{"compound": "Ho7Se2", "space_group": "P21/c", "method": "ML-r2SCAN meta-GGA", "vibrational free energy (600 K) [meV/atom]": -233}
{"compound": "Cu2MgSnSe4", "space_group": "P-42m", "method": "ML-r2SCAN meta-GGA", "vibrational free energy (600 K) [meV/atom]": -183}
{"compound": "Ca2ZnSeO2", "space_group": "Cmc21", "method": "ML-r2SCAN meta-GGA", "vibrational free energy (600 K) [meV/atom]": -102}
{"compound": "Sr3RaO4", "space_group": "Pm-3m", "method": "ML-r2SCAN meta-GGA", "vibrational free energy (600 K) [meV/atom]": -144}
{"compound": "C9H6N12S4Zn4", "space_group": "R3m", "method": "ML-r2SCAN+rVV10", "vibrational free energy (600 K) [meV/atom]": 52}
{"compound": "Rb2LiTlF6", "space_group": "R-3m", "method": "ML-r2SCAN meta-GGA", "vibrational free energy (600 K) [meV/atom]": -149}
{"compound": "BaMg3Cd3Cu2O9", "space_group": "P1", "method": "ML-r2SCAN meta-GGA", "vibrational free energy (600 K) [meV/atom]": -77}
{"compound": "La14Cu2MoO37", "space_group": "I4/mcm", "method": "ML-r2SCAN meta-GGA", "vibrational free energy (600 K) [meV/atom]": -75}
{"compound": "Ba2CuZnO2Se2", "space_group": "P3m1", "method": "ML-r2SCAN meta-GGA", "vibrational free energy (600 K) [meV/atom]": -168}
{"compound": "Li8VGaO10", "space_group": "Cmcm", "method": "ML-r2SCAN meta-GGA", "vibrational free energy (600 K) [meV/atom]": -16}
{"compound": "MgMo2S5", "space_group": "C222", "method": "ML-r2SCAN+U", "vibrational free energy (600 K) [meV/atom]": -86}
{"compound": "PtAg2", "space_group": "Fm-3m", "method": "ML-r2SCAN meta-GGA", "vibrational free energy (600 K) [meV/atom]": -213}